Machine-learning estimates, not calculations

At the ML-estimated HSE level, the (Ga$_{\mathrm{Zr}}$ + In$_{\mathrm{Hf}}$) complex in ordered Hf$_{0.5}$Zr$_{0.5}$O$_2$ (Pc) (ordered arrangement of the alloy atoms) shows an E$_b$ for (Ga$_{\mathrm{Zr}}$-In$_{\mathrm{Hf}}$)$^{•}$ formed from Ga$_{\mathrm{Zr}}^{•}$ + In$_{\mathrm{Hf}}^{×}$ (isolated defects minus complex) of 0.82 eV.
According to ML-HSE, Lu on Ge's site next to Mo on Ge's site in α-quartz GeO2 (P3121) has an E$_b$ for (Lu$_{\mathrm{Ge}}$-Mo$_{\mathrm{Ge}}$)′ formed from Lu$_{\mathrm{Ge}}$′ + Mo$_{\mathrm{Ge}}^{×}$ (isolated defects minus complex) of 0.34 eV.
At the estimated HSE level, the (Al$_{\mathrm{Y}}$ + Se$_{\mathrm{O}}$) complex in cubic Y$_2$O$_3$ shows an E$_b$ for (Al$_{\mathrm{Y}}$-Se$_{\mathrm{O}}$)$^{••}$ formed from Al$_{\mathrm{Y}}^{×}$ + Se$_{\mathrm{O}}^{••}$ (isolated defects minus complex) of 1.68 eV.
According to estimated HSE, the (Ba$_{\mathrm{Ga}}$ + Mn$_{\mathrm{Ga}}$) complex in wurtzite GaN has an E$_b$ for E$_F$ at midgap (isolated defects minus complex) of 0.57 eV.
According to ML-predicted HSE, the (Hf$_{\mathrm{Al}}$ + Li$_{\mathrm{i}}$) complex in cubic AlAs has an E$_b$ for (Hf$_{\mathrm{Al}}$-Li$_{\mathrm{i}}$)$^{•}$ formed from Hf$_{\mathrm{Al}}^{×}$ + Li$_{\mathrm{i}}^{•}$ (isolated defects minus complex) of 0.16 eV.
According to ML-estimated HSE, Ti on Si's site next to interstitial Mn in 4H-SiC (P63mc) has an E$_b$ for neutral pair from neutral constituents (isolated defects minus complex) of 0.87 eV.
At the surrogate HSE level, the (Be$_{\mathrm{i}}$ + Ni$_{\mathrm{i}}$) complex in rutile TiO$_2$ (P4$_2$/mnm) shows an E$_b$ for (Be$_{\mathrm{i}}$-Ni$_{\mathrm{i}}$)$^{•••}$ formed from Be$_{\mathrm{i}}^{••}$ + Ni$_{\mathrm{i}}^{•}$ (isolated defects minus complex) of -0.02 eV.
According to ML-estimated HSE, the (As$_{\mathrm{Si}}$ + B$_{\mathrm{Si}}$) complex in diamond cubic Si (Fd$\bar{3}$m) has an E$_b$ for E$_F$ at the VBM (isolated defects minus complex) of 0.37 eV.